Estimated by a model fitted to DFT

When a defect pair of interstitial Na and Ba replacing Hf in monoclinic HfO2 [P21/c] is calculated with surrogate HSE06, the pairing energy (energy cost of separating the pair) for Ba(Hf)[0] + Na(i)[+1] -> (Ba(Hf)-Na(i))[+1] is 0.37 eV.
When Al on Ga's site next to In on Ga's site in zinc-blende GaAs [F-43m] is calculated with ML-HSE06, the pairing energy (energy cost of separating the pair) for Fermi energy at the valence band edge is -0.01 eV.